Learned estimates of DFT results for possibly hypothetical materials (not first-principles results)

Zn3Sr2Si in Fmmm, #69 by ML-r²SCAN => reflectance (450 nm) 37 %
BiFeCa2N in P4/mmm, #123 by ML-r²SCAN => permittivity at 633 nm (ε2) 11
Sn2Rb2O5 in C2/c, #15 by ML-r2SCAN+rVV10 => distance to the next valence band 0.01 eV
MgScGe in P63/mmc, #194 by ML-r²SCAN => states at Fermi level 0.43 per eV per atom
Cd3Ti2Ce2Ca6O17 in P1, #1 by ML-r2SCAN shifted to the HSE06 gap => Abbe number 25
NiGa3La in P21/m, #11 by ML-r²SCAN => transverse sound speed 2.5 km/s
PbGa2O4 in Fd-3m, at 300 K by ML-r2SCAN+U => tunnelling percent of conductivity 18
K2S2O3 in Aem2, #39 by ML-r²SCAN => highest polar longitudinal frequency 1109 cm-1
Ge5GaTe2 in I4/mcm, #140 by ML-r²SCAN => lowest plasma frequency 1.9 eV
V2O5 in C2/m, #12, Si on the vanadium site by ML-r2SCAN+rVV10, against HSE06's band edges => defect's deepest level, from the nearer band edge 1.5 eV
CaSr7 in Fm-3m, #225 by ML-r²SCAN => reflectance (550 nm) 73 %
InLaSrCl6 in P-31c, #163 by ML-r2SCAN+rVV10 => hole mass (along c) 0.9 m_e